Estimates, from a fitted model

Each compound, then its ML-estimated forbidden gap [eV]
terbium(III) selenide (Tb₂Se₃), 1.77
rubidium potassium silver bromide Rb₀.₇₅K₀.₂₅AgBr₂, 3.27
rubidium dysprosium nickel oxide RbDyNiO₃, 2.68
V₃K₂O₄As₄, 0.33
CrSiTe₂.₈S₀.₂, 0.42
potassium cesium iodide K₀.₈Cs₀.₂I, 5.71
Bi3Sn0.15Ge2.85O10.5, 3.52
Cs0.4Rb0.6H5O3 (space group Pca21), 5.90